crystal & symmetry & case & method & remark & result \\
\hline
Hf$_{0.64}$Ta$_{0.21}$Sc$_{0.08}$Ti$_{0.07}$O$_{2.065}$ glass & - & - & ML-DFT (r2SCAN) & a learned potential made the glass & static relative permittivity 19.7 \\
RbAgPuSeS$_2$ & P2$_1$/m & - & ML-r²SCAN+rVV10 & - & formation energy per atom -1.36 eV per atom \\
rhombohedral YOF(0001) on top of hexagonal TaB$_2$(10$\bar{1}$1) & - & - & ML-r²SCAN+rVV10 & this method failed a lab check & ideal work of separation 0.65 J/m2 \\
HfN(100)/monolayer SnO contact & - & - & ML-r²SCAN+rVV10 & - & unrelaxed work of adhesion 1.18 J/m2 \\
Sc$_4$Al$_4$Sb$_3$TeSe$_4$(11$\bar{1}$) surface & C2/m & - & ML-r²SCAN+rVV10 & - & surface energy γ 0.63 J/m2 \\
BaSr2MgSi2O8 & P-3m1 & interstitial Zn, in the growth that favours it most & ML-r²SCAN with HSE06 band edges & further charges may be stable & defect formation energy at mid-gap 3.71 eV \\
Al$_{0.55}$Si$_{0.33}$Hf$_{0.12}$O$_{1.725}$ glass & - & - & ML-r²SCAN+rVV10 & a learned potential made the glass & formation energy per atom -3.17 eV per atom \\
InAs/In0.9375Ga0.0625As0.5P0.5 on GaAs0.375Sb0.625(001) & - & - & ML-HSE06 + spin-orbit coupling & this method failed a lab check & E$_c$(second layer) - E$_c$(first layer) 0.25 eV \\
Ta$_4$Ti$_3$Ag(001) surface & Pmmm & - & an ML model of the study of adsorption in HSE06 (starting from r²SCAN's structures) & - & E$_{ads}$ of OH (HSE06) -2.15 eV \\
BaNH & I4mm & - & ML-hybrid DFT (HSE06) & - & estimated electronic band gap 2.16 eV \\
Ba$_2$Te$_2$S$_5$ & P$\bar{1}$ & - & ML-r²SCAN+rVV10 & - & estimated electronic band gap 0.67 eV \\
Fe$_6$CoGa & Pmm2 & - & ML-DFT (r2SCAN) & - & estimated electronic band gap 0.00 eV \\